Estimates from a network trained on simulations for real and hypothetical materials (not simulated directly):

Sr2MnO3 (Pnma), oxygen self-interstitial; ML-r²SCAN with HSE06 band edges (remark: further charges may be stable); donor level (+/0) above E_v 0.39 eV
Li3C2I (Cm), lithium self-interstitial; ML-r²SCAN with HSE06 band edges (remark: further charges may be stable); donor level (+/0) above E_v 3.79 eV
AcAlNpO6 (P312), Mg on Ac's site; ML-r²SCAN with HSE06 band edges (remark: further charges may be stable); donor level (+/0) above E_v 0.77 eV
ScSiTe3 (P-31m), Sb on Te's site; ML-DD-RSH-CAM (remark: further charges may be stable); donor level (+/0) above E_v 0.25 eV
BaSrZn2O2Se2 (P3m1), barium-site samarium; ML-DFT-HSE06 (remark: further charges may be stable; 4f levels left out); donor level (+/0) above E_v 3.14 eV
Er2TiIn2Cu2S7 (P42/mcm), Cl on S's site; ML-DFT-HSE06 (remark: further charges may be stable; 4f levels left out); donor level (+/0) above E_v 1.01 eV
ZnCO3 (R-3c), zinc-site copper; ML-DFT-HSE06 (remark: further charges may be stable); donor level (+/0) above E_v 0.60 eV
KBaYSi2O7 (P21/c), Zr on Y's site; ML-r²SCAN with HSE06 band edges (remark: further charges may be stable); donor level (+/0) above E_v 5.67 eV
Ga3AlN4 (Pm), Co on Ga's site; ML-DFT-HSE06 (remark: further charges may be stable); donor level (+/0) above E_v 0.33 eV
BaAl2O4 (P6_3), aluminum-site chromium; ML-r²SCAN with HSE06 band edges (remark: further charges may be stable); donor level (+/0) above E_v 3.54 eV
La3AgSiTe7 (P6_3), lanthanum-site zirconium; ML-DFT-HSE06 (remark: further charges may be stable); donor level (+/0) above E_v 1.15 eV
Ba2MgB2P4 (C2/m), phosphorus-site sulfur; ML-r²SCAN+rVV10 with HSE06 band edges (remark: further charges may be stable); donor level (+/0) above E_v 1.05 eV
ZnSn2Pb5O11 (P-1), C on O's site; ML-DFT-HSE06 (remark: further charges may be stable); donor level (+/0) above E_v 1.63 eV
PdGeO4 (C2/m), oxygen-site chlorine; ML-DFT-HSE06 (remark: further charges may be stable); donor level (+/0) above E_v 2.14 eV
Fe4Te4AsP3 (C2), O on As's site; ML-r²SCAN+rVV10 with HSE06 band edges (remark: further charges may be stable); donor level (+/0) above E_v 0.45 eV
BaCaO2 (P1), calcium-site sodium; ML-DFT-HSE06 (remark: further charges may be stable); donor level (+/0) above E_v 0.36 eV
MgAl2TiAs4 (I-42m), As vacancy; ML-r²SCAN with HSE06 band edges (remark: further charges may be stable); donor level (+/0) above E_v 1.08 eV
Ti2Pt2SnSi (Pm), silicon-site boron; ML-DFT-HSE06 (remark: further charges may be stable); donor level (+/0) above E_v 0.09 eV
CuGaO2 (R-3m), gallium-site vanadium; ML-r²SCAN with HSE06 band edges (remark: further charges may be stable); donor level (+/0) above E_v 0.87 eV
GaSiSe3 (C2/m), selenium self-interstitial; ML-r²SCAN with HSE06 band edges (remark: further charges may be stable); donor level (+/0) above E_v 0.56 eV
BaNd2Sc2O7 (P4_2/mnm), neodymium vacancy defect; ML-r²SCAN with HSE06 band edges (remark: further charges may be stable; 4f levels left out); donor level (+/0) above E_v 0.82 eV
Ba4Po3Te (Fm-3m), polonium-site iron; ML-r²SCAN+rVV10 with HSE06 band edges (remark: further charges may be stable); donor level (+/0) above E_v 0.81 eV
Ag2GeO3 (P2_12_12_1), germanium-site vanadium; ML-DD-RSH-CAM (remark: further charges may be stable); donor level (+/0) above E_v 1.90 eV
MgAs2 (I4_122), arsenic-site silicon; ML-r²SCAN with HSE06 band edges (remark: further charges may be stable); donor level (+/0) above E_v 0.42 eV
SrIn2O4 (Pnma), interstitial H; ML-DD-RSH-CAM (remark: further charges may be stable); donor level (+/0) above E_v 4.60 eV
Er3O4Cl (Cmcm), Zr on Cl's site; ML-r²SCAN with HSE06 band edges (remark: further charges may be stable; 4f levels left out); donor level (+/0) above E_v 4.06 eV
NaDyTe2 (R-3m), sodium self-interstitial; ML-DFT-HSE06 (remark: further charges may be stable; 4f levels left out); donor level (+/0) above E_v 1.79 eV
Mg2NbN3 (C2/c), niobium-site tungsten; ML-DFT-HSE06 (remark: further charges may be stable); donor level (+/0) above E_v 2.05 eV
MgZn3O4 (Pmn2_1), magnesium-site lithium; ML-DD-RSH-CAM (remark: further charges may be stable); donor level (+/0) above E_v 1.14 eV
Ag2CdSnSeS3 (Cm), sulfur-site magnesium; ML-DFT-HSE06 (remark: further charges may be stable); donor level (+/0) above E_v 0.79 eV
Sr3MoN4 (Pmn2_1), nitrogen self-interstitial; ML-r²SCAN with HSE06 band edges (remark: further charges may be stable); donor level (+/0) above E_v 0.81 eV
Ga2Ti2O7 (C2/m), titanium self-interstitial; ML-r²SCAN with HSE06 band edges (remark: further charges may be stable); donor level (+/0) above E_v 4.30 eV